Estimated by a model fitted to DFT

When a nearest-neighbor pair of a Sn_W substitution and an In_W substitution in bulk 2H-WSe2 is calculated with ML-predicted HSE06, the binding energy of the neutral pair is 0.12 eV.

When Y on the Ga site paired with the As vacancy in ZB GaAs is calculated with ML-HSE06, the pair binding energy (Y_Ga(0) + v_As(-1) + e⁻ → Y_Ga–v_As(-2)) is 0.86 eV.